Machine-learning estimates, not calculations

ML-estimated r2SCAN+rVV10 predicts that P4/mmm CoPt(100) on P21/c Pd7Se2(001) has an ideal work of separation of 3.31 J/m^2.